Surrogate-model predictions

At the estimated r²SCAN+rVV10 level, I4/mcm Ir3Si(101) on Pm-3m HoTl(111) shows a work of separation W_sep of 3.85 J/m2.
At the estimated r²SCAN+rVV10 level, Pm-3m VRh3(111) on Pnma GdGaO3(110) (remark: this method failed a lab check: work of separation) shows a work of separation W_sep of 2.16 J/m2.
According to estimated r²SCAN+rVV10, tetragonal CuBSe2(110) on a cubic C(110) substrate has a work of separation W_sep of 1.47 J/m2.
According to estimated r²SCAN+rVV10, cubic YMg(100) on a body-centered cubic Ra(110) substrate has a work of separation W_sep of 0.95 J/m2.
At the estimated r²SCAN+rVV10 level, orthorhombic PtGe(001) on a cubic YPd3(100) substrate shows a work of separation W_sep of 3.04 J/m2.
At the estimated r²SCAN+rVV10 level, CrSi2-type TaGe2(10-11) on a hexagonal LaGa2(0001) substrate shows a work of separation W_sep of 2.79 J/m2.
According to estimated r²SCAN+rVV10, TiN(001) on a MgAl2O4(001) (spinel type) substrate (remark: this method failed a lab check: a work of adhesion's change between two substrates) has a work of separation W_sep of 2.21 J/m2.
According to estimated r²SCAN+rVV10, tetragonal Zr3Te(110) on a tetragonal Ba2CaWO6(112) substrate (remark: this method failed a lab check: work of separation) has a work of separation W_sep of 2.47 J/m2.